Surrogate-model predictions

With ML-predicted r2SCAN, we obtain for interstitially diffusing N [0] in silicon a migration barrier of 0.95 eV.

Calculations on mobile interstitial Ar [0] in Y2O3 [Ia-3] (bixbyite) with surrogate r2SCAN yield a migration barrier of 1.26 eV.

Calculations on Co atom at an interstitial site in the +1 charge state in Sc2O3 (bixbyite) with ML-estimated r2SCAN yield a migration barrier of 1.36 eV.

Calculations on Ru_Si bound to a nearest-neighbour Si vacancy carrying total charge +1 in 3C-SiC with surrogate r2SCAN yield a hopping barrier for long-range diffusion of 5.63 eV.

With ML-predicted r2SCAN, we obtain for W(i)(0) in zinc-blende ZnS a long-range migration barrier of 1.12 eV.

Calculations on interstitial B in charge state +1 in cuprite Cu2O with ML-estimated r2SCAN yield a kinetic barrier to long-range diffusion of 0.98 eV.

Calculations on the 0 state of He in interstitial configuration in CdTe [F-43m] (zinc-blende) with surrogate r2SCAN yield an energy barrier for diffusion (excluding formation) of 0.59 eV.

With ML-estimated r2SCAN, we obtain for the +1 state of H on interstitial sites in zinc-blende BAs a long-range migration barrier of 0.64 eV.